Approximate values from a learned model for materials that may not exist (not simulated directly).

Compound & Symmetry & Case & Method & Remark & Result \\
\hline
Hf0.65Zr0.15Si0.12Al0.08Ox glass & - & - & ML-r2SCAN+rVV10 & a learned potential made the glass & density (d) 7.64 g/cc \\
1L α-In2Se3 (tetrahedral In down) on a TiC(100) electrode & - & - & ML-r2SCAN+rVV10 with HSE06 band edges & this method failed a lab check & φBn 0.55 eV \\
ZnCu5 & Cmmm & - & ML-DFT-r2SCAN & - & ΔHf -0.03 eV per atom \\
Rb3Sr2NpS6 & F-43m & 300 K & ML-r2SCAN+rVV10 & - & isotopically pure lattice thermal conductivity 1.97 W m⁻¹ K⁻¹ \\
HfNb2C2 & Immm & - & ML-DFT-HSE06 & - & estimated electronic band gap 0.00 eV \\
P6/mmm SrAg5(10-10) on I-42d SiO2(001) & - & - & ML-r2SCAN+rVV10 with HSE06 band edges & this method failed a lab check & φBn 2.63 eV \\
Cs3Hg2MnCl9 & R-3m & - & ML-DFT-HSE06 & - & optical dielectric constant 3.39 \\
YCaO4 & I4_1/a & V_{Y} migration, ion charge: 3, path: the easiest & ML-r2SCAN on a learned potential's paths & - & migration barrier 2.36 eV \\